## monolayer SnSe on ZrSiS
ML-r2SCAN+rVV10 results
unrelaxed work of separation: 0.39 J/m²

## Li(110) on ZrO2(001) (tetragonal zirconia structure)
ML-r2SCAN+rVV10 results
remark: this method failed a lab check
work of separation: 1.48 J/m²

## MgAgBi (space group F-43m)
ML-HSE06+D3 results
estimated band gap: 0.00 eV

## tetragonal TiAl₃ (space group No. 139), Al_Ti–Ti_Al double antisite, charge: 0
ML-r2SCAN results
energy to exchange two nearby atoms: 2.28 eV

## triclinic ordered Hf₀.₈₇₅Ti₀.₁₂₅O₂ (space group No. 1), Nb_Hf defect
ML-r2SCAN with HSE06 band edges results
remark: further charges may be stable
transition level above valence band (+1/0): 3.76 eV

## monoclinic Cd₂Si₉H₄N₈O₇ (space group No. 4), (102) surface plane
ML-r2SCAN results
surface energy: 1.44 J/m²

## monoclinic SrCa₃Hf₄O₁₂ (space group No. 6)
ML-r2SCAN+rVV10 results
hole mass: 3.04 m_e

## tetragonal WO₂ (space group No. 92), Nb_W defect
ML-DD-RSH-CAM results
remark: further charges may be stable
transition level above valence band (+1/0): 0.38 eV

## orthorhombic BaAl₇Fe₂₃Ge₉ (space group No. 38)
ML-HSE06 results
estimated band gap: 0.00 eV

## trigonal Sc₂CrO₆ (space group No. 150)
ML-r2SCAN results
static dielectric constant: 49.4

## monolayer WS2 on TaC(100)
ML-r2SCAN+rVV10 with HSE06 band edges results
remark: this method failed a lab check
electron barrier: 0.22 eV

## InP/MgS₀.₃₇₅Se₀.₃₁₂₅Te₀.₃₁₂₅ heterojunction, coherently strained to (001)-oriented In₀.₆₂₅Ga₀.₃₇₅P
ML-HSE06 + spin-orbit coupling results
remark: this method failed a lab check
hole barrier from the first layer into the second: 0.51 eV